Within ML-r²SCAN, the Pt3Zn–InGaP2(110) interface is found to have an interface energy of -0.10 J/m².
WRh3 on AlGaSb2(001) was studied in ML-r²SCAN, where its interface energy equals 0.18 J/m².
Within ML-r²SCAN, the ScIr–CdS(10-10) interface is found to have an interface energy of -0.22 J/m².
the V2AlC–Si(100) interface was studied in ML-r²SCAN, where its interface energy equals 0.80 J/m².
Within ML-r²SCAN, the YGa6–AlGaAs2(001) interface is found to have an interface energy of 0.10 J/m².
LaGa2 on InAlP2(110) was studied in ML-r²SCAN, where its interface energy equals 0.02 J/m².
the V3Si–AlP(001) interface was studied in ML-r²SCAN, where its interface energy equals 0.85 J/m².
Within ML-r²SCAN, ErZn12 on c-BN(001) is found to have an interface energy of 4.04 J/m².